Estimates, from a fitted model

For each compound: ML-estimated P-wave velocity [km·s⁻¹]; ML-estimated highest phonon frequency [cm⁻¹]
CdZnSi2Sb4 (I-42m): 4.15, 348
SCl4 (sulfur tetrachloride): 2.59, 533
SnBiB3: 4.46, 934
Fe2.25Co0.75Sn0.09Sb0.91: 4.97, 282
Be3Bi2 (P-3m1): 3.64, 514
F2: 2.49, 1108
SrCaCdAs2: 4.26, 214
Ca2ZnGe2N4: 6.6, 771
HfC0.32Sn0.68: 4.43, 483
Mn0.89Ni0.11O: 6.4, 429
ZnTiCo2Sb2: 5.01, 284
Ca0.95Yb0.05Sr2Sb2 (P-3m1): 3.67, 178
Ba0.92Ni4Sn5.59Sb6.41 (Im-3): 4.35, 207
KH3Zr3O3: 6.0, 1227
ZrIrGa: 4.63, 248